- SrCeTaO6 (space group P312): ML-r2SCAN and HSE06 maximum g33 over all directions 30 mV m/N